Machine-learning estimates, not calculations

We ran surrogate HSE06 hybrid DFT on the Mg_{Ga}–Y_{Ga} pair in β-Ga₂O₃ (C2/m) and found that its binding energy (positive if they attract) (Mg_Ga(+1) + Y_Ga(0) → Mg_Ga–Y_Ga(+1)) is 0.24 eV.

We ran ML-predicted HSE06 hybrid DFT on interstitial C next to interstitial Ni in 4H-SiC (P63mc) (remark: shallow levels aren't counted) and found that its transition level above valence band (-1/-2) is 2.72 eV.

We ran estimated r2SCAN meta-GGA on Ru migration by the interstitial mechanism in ZrO2 (P42/nmc) (tetragonal, charge 0) and found that its migration barrier is 1.67 eV.

When the Ca_{Hf}–v_{O} pair in monoclinic ordered Hf₀.₅Zr₀.₅O₂ (Pc) (atomically ordered alloy) is calculated with ML-estimated HSE06 hybrid DFT, the binding energy (positive if they attract) (Ca_Hf(-2) + v_O(0) → Ca_Hf–v_O(-2)) is 0.09 eV.

When vanadium migration by the interstitial mechanism in HfO2 (P21/c) (monoclinic, charge +2) is calculated with surrogate r2SCAN meta-GGA, the migration barrier is 2.99 eV.

We ran ML-predicted HSE06 hybrid DFT on the Ag_{Ca}–Ge_{Ca} pair in fluorite CaF₂ and found that its binding energy (positive if they attract) (Fermi level at the conduction band's bottom) is -0.26 eV.

When diffusion of the Cl_{O}-v_{O} complex in hexagonal La₂O₃ (P3̄m1) (charge state +3) is calculated with ML-estimated HSE06 hybrid DFT, the migration barrier is 1.37 eV.

When the Ca_{Si}–N_{O} pair in orthorhombic Si₂N₂O (Cmc2₁) is calculated with ML-estimated HSE06 hybrid DFT (remark: shallow levels aren't counted), the transition level above valence band (0/-1) is 2.03 eV.

When Sn on Al's site next to interstitial O in alpha-Al2O3 (R-3c) is calculated with ML-estimated HSE06 hybrid DFT, the binding energy (positive if they attract) (Sn_Al(-1) + O_i(-2) → Sn_Al–O_i(-3)) is 0.12 eV.

We ran ML-estimated HSE06 hybrid DFT on Be on Ti's site next to interstitial Cu in rutile TiO2 (P42/mnm) and found that its binding energy (positive if they attract) (between neutral defects) is 4.6 eV.

When the K_{B}–Liᵢ pair in c-BN is calculated with ML-predicted HSE06 hybrid DFT, the binding energy (positive if they attract) (Fermi level at mid-gap) is 2.75 eV.

We ran ML-estimated HSE06 hybrid DFT on the N_{O}–Oᵢ pair in alpha-quartz SiO₂ (P3₂21) (remark: shallow levels aren't counted) and found that its transition level below conduction band (-1/-3) is 1.68 eV.

We ran ML-estimated HSE06 hybrid DFT on the Liᵢ–Liᵢ pair in wurtzite AlN (P6₃mc) and found that its binding energy (positive if they attract) (Fermi level at the conduction band's bottom) is 1.32 eV.

We ran surrogate HSE06 hybrid DFT on the Cu_{Ga}–Na_{Ga} pair in zinc-blende GaAs (F4̄3m) and found that its binding energy (positive if they attract) (Cu_Ga(-2) + Na_Ga(-2) → Cu_Ga–Na_Ga(-4)) is -1.1 eV.

When the Ca_{In}–Cuᵢ pair in ZB InP is calculated with ML-estimated HSE06 hybrid DFT, the binding energy (positive if they attract) (Ca_In(-1) + Cu_i(+1) → Ca_In–Cu_i(0)) is 0.49 eV.

We ran ML-predicted HSE06 hybrid DFT on the Si_{Cu}–Sn_{Cu} pair in cuprite (Cu₂O) and found that its binding energy (positive if they attract) (Si_Cu(+1) + Sn_Cu(+1) → Si_Cu–Sn_Cu(+2)) is -0.33 eV.

We ran ML-estimated HSE06 hybrid DFT on the B_{Sn}–v_{Sn} pair in rutile SnO₂ (remark: shallow levels aren't counted) and found that its transition level below conduction band (0/-1) is 1.38 eV.

When the Cd_{Zn}–Si_{Zn} pair in wurtzite ZnO is calculated with ML-predicted HSE06 hybrid DFT, the binding energy (positive if they attract) (Cd_Zn(0) + Si_Zn(+2) → Cd_Zn–Si_Zn(+2)) is 0.16 eV.

When a defect pair of a gallium substitutional and a vanadium interstitial in diamond cubic Si (Fd3̄m) is calculated with ML-HSE06 hybrid DFT (remark: shallow levels aren't counted), the transition level above valence band (+1/0) is 0.88 eV.

When the C_{Zn}–Znᵢ pair in zinc-blende ZnTe is calculated with ML-predicted HSE06 hybrid DFT, the binding energy (positive if they attract) (C_Zn(0) + Zn_i(+2) → C_Zn–Zn_i(+2)) is 1.17 eV.